Ag2YInS4 in I-4 by ML-DFT (r2SCAN) → maximum shear piezoelectric charge constant 22.8 pC/N